Q: What does ML-r²SCAN+U give for triclinic La3Mn2As3O14 (P-1, triclinic)?
A: The pressure derivative of the band gap is 2 meV/GPa.

Q: What does ML-r2SCAN give for monoclinic AgSrB9O15 (C2/m, monoclinic)?
A: The pressure derivative of the band gap is 19 meV/GPa.